Surrogate-model predictions

ML-estimated HSE06 hybrid DFT predicts that the tungsten-carbon pair (W_Hf–C_Hf) in monoclinic hafnia (P2_1/c) has a pair binding energy (C_Hf (q = -2) + W_Hf (q = 0) → (C_Hf-W_Hf) (q = -2), energy released on pairing) of 0.64 eV.

ML-estimated HSE06 hybrid DFT predicts that Ti on La's site next to interstitial F in hexagonal La2O3 (P-3m1) has a pair binding energy (Ti_La (q = 0) + F_i (q = -1) → (Ti_La-F_i) (q = -1), energy released on pairing) of 0.37 eV.

estimated HSE06 hybrid DFT gives the bromine-aluminum pair (Br_Se–Al_W) in 2H-tungsten diselenide a pair binding energy (Al_W (q = -3) + Br_Se (q = +1) → (Al_W-Br_Se) (q = -2), energy released on pairing) of 1.53 eV.

estimated HSE06 hybrid DFT gives As on O's site next to Li on Sc's site in cubic Sc2O3 (Ia-3) a pair binding energy (neutral defects, energy released on pairing) of 4.84 eV.

surrogate HSE06 hybrid DFT gives the zirconium-zinc pair (Zr_Si–Zn_Si) in disilicon dinitride oxide (Cmc2_1) a pair binding energy (Zn_Si (q = -2) + Zr_Si (q = 0) → (Zn_Si-Zr_Si) (q = -2), energy released on pairing) of 0.19 eV.

estimated HSE06 hybrid DFT predicts that the sodium-chlorine pair (Na_i–Cl_O) in β-gallium(III) oxide has a pair binding energy (Fermi level at the conduction band minimum, energy released on pairing) of -0.34 eV.

surrogate HSE06 hybrid DFT gives the phosphorus-magnesium pair (P_Mo–Mg_Mo) in molybdenite (molybdenum disulphide) (P6_3/mmc) a pair binding energy (neutral defects, energy released on pairing) of 0.86 eV.

ML-estimated HSE06 hybrid DFT predicts that the strontium-sulfur pair (Sr_Si–S_N) in beta-silicon nitride has a pair binding energy (S_N (q = -1) + Sr_Si (q = -2) → (S_N-Sr_Si) (q = -3), energy released on pairing) of -0.08 eV.

ML-estimated HSE06 hybrid DFT predicts that P on Si's site next to Re on Si's site in α-quartz SiO2 (P3221) has a pair binding energy (Fermi level at the conduction band minimum, energy released on pairing) of 0.53 eV.

ML-predicted HSE06 hybrid DFT gives the sodium-germanium pair (Na_Zn–Ge_Zn) in wurtzite zinc(II) oxide a pair binding energy (neutral defects, energy released on pairing) of 3.42 eV.

estimated HSE06 hybrid DFT predicts that Si on In's site next to interstitial C in bixbyite In2O3 (Ia-3) has a pair binding energy (Si_In (q = +1) + C_i (q = +2) → (Si_In-C_i) (q = +3), energy released on pairing) of 1.27 eV.

ML-HSE06 hybrid DFT predicts that the scandium-lithium pair (Sc_Ga–Li_Zn) in IGZO (P2/m) (compositionally ordered alloy) has a pair binding energy (Li_Zn (q = +1) + Sc_Ga (q = 0) → (Li_Zn-Sc_Ga) (q = +1), energy released on pairing) of 0.08 eV.

estimated HSE06 hybrid DFT gives the sodium-hydrogen pair (Na_i–H_i) in zinc blende indium(III) phosphide (F-43m) a pair binding energy (H_i (q = -1) + Na_i (q = +1) → (H_i-Na_i) (q = 0), energy released on pairing) of 0.7 eV.

ML-predicted HSE06 hybrid DFT gives the hafnium-chlorine pair (Hf_Zr–Cl_O) in monoclinic zirconium dioxide (P2_1/c) a pair binding energy (Cl_O (q = +3) + Hf_Zr (q = 0) → (Cl_O-Hf_Zr) (q = +3), energy released on pairing) of -0.04 eV.

ML-estimated HSE06 hybrid DFT predicts that the gallium-iron pair (Ga_Si–Fe_Si) in diamond cubic silicon (Fd-3m) has a pair binding energy (Fe_Si (q = +1) + Ga_Si (q = -1) → (Fe_Si-Ga_Si) (q = 0), energy released on pairing) of 0.7 eV.

ML-predicted HSE06 hybrid DFT gives S on N's site next to Ti on Ga's site in wurtzite GaN (P63mc) a pair binding energy (neutral defects, energy released on pairing) of 0.29 eV.

surrogate HSE06 hybrid DFT predicts that Zn on Cd's site next to interstitial Ni in zinc-blende CdTe (F-43m) has a pair binding energy (Zn_Cd (q = 0) + Ni_i (q = 0) → (Zn_Cd-Ni_i) (q = 0), energy released on pairing) of 0.14 eV.

ML-estimated HSE06 hybrid DFT gives the beryllium-boron pair (Be_C–B_Si) in 4H-silicon carbide a pair binding energy (B_Si (q = -1) + Be_C (q = +1) → (B_Si-Be_C) (q = 0), energy released on pairing) of 1.93 eV.

estimated HSE06 hybrid DFT gives interstitial C next to interstitial F in θ-Al2O3 (C2/m) a pair binding energy (C_i (q = +2) + F_i (q = -1) → (C_i-F_i) (q = +1), energy released on pairing) of 2.47 eV.

surrogate HSE06 hybrid DFT gives Y on Ge's site next to interstitial Fe in alpha-quartz GeO2 (P3121) a pair binding energy (Fermi level in the middle of the gap, energy released on pairing) of 1.56 eV.

ML-HSE06 hybrid DFT gives B on Sr's site next to interstitial Cr in tetragonal SrTiO3 (I4/mcm) a pair binding energy (B_Sr (q = 0) + Cr_i (q = +1) → (B_Sr-Cr_i) (q = +1), energy released on pairing) of 1.33 eV.

estimated HSE06 hybrid DFT gives the tellurium-silicon pair (Te_Ge–Si_Ge) in diamond-cubic germanium a pair binding energy (Fermi level in the middle of the gap, energy released on pairing) of -0.08 eV.

ML-predicted HSE06 hybrid DFT predicts that the cobalt-beryllium pair (Co_i–Be_i) in B1 magnesia has a pair binding energy (Fermi level at the valence band maximum, energy released on pairing) of -1.81 eV.

surrogate HSE06 hybrid DFT gives the lithium-iron pair (Li_Ga–Fe_Ga) in zinc blende gallium(III) arsenide a pair binding energy (Fe_Ga (q = -1) + Li_Ga (q = -2) → (Fe_Ga-Li_Ga) (q = -3), energy released on pairing) of -0.61 eV.